Estimated by a model fitted to DFT

[ML-r2SCAN+rVV10] Fd-3m LaPt2(111) on Fm-3m ThN(111): W_sep = 2.77 J/m^2
[ML-r2SCAN+rVV10] PtS (001) [P4_2/mmc] covered by BaHCl (001) [P4/nmm]: W_sep = 0.27 J/m^2